Approximate values from a learned model for possibly hypothetical materials (not first-principles results):

formula  functional  remark  ideal work of separation [J/m2]
P42/mnm TaO2(110) on Fm-3m LaTe(100)  ML-r2SCAN+rVV10  this method failed a lab check  1.36
I4/mcm TlInSe2(110) on P63mc CdS(11-20)  ML-r2SCAN+rVV10  this method failed a lab check  0.32
rock-salt MgO(100)/TiSi2(021) (Cmcm) junction, fit 3  ML-r2SCAN+rVV10  this method failed a lab check  0.65
Cmce Ta3I7(001) on I-42d ZnSnAs2(110)  ML-r2SCAN+rVV10  this method failed a lab check  0.17
cubic ZrRu(100)/orthorhombic RbO(013) junction, fit 3  ML-r2SCAN+rVV10  this method failed a lab check  0.86
bct Pa(110)/TiO2(101) (I4_1/amd) junction  ML-r2SCAN+rVV10  this method failed a lab check  2.15
hexagonal WSe2(0001)/tetragonal SrAu2O4(110) junction  ML-r2SCAN+rVV10  this method failed a lab check  0.53
Cmc21 K2Se3(010) on I41/amd SrCu2O2(100)  ML-r2SCAN+rVV10  this method failed a lab check  0.82
F-43m YNiBi(110) on C2/m Ga2O3(100)  ML-r2SCAN+rVV10  this method failed a lab check  0.99
NaCl-type NdTe(100)/hexagonal ZnS(10-10) junction  ML-r2SCAN+rVV10  this method failed a lab check  0.72
hexagonal TiB2(10-12)/cubic Sc4C3(100) junction  ML-r2SCAN+rVV10  this method failed a lab check  3.83
cubic Rb2Se(110)/cubic SiGe(110) junction  ML-r2SCAN+rVV10  this method failed a lab check  0.82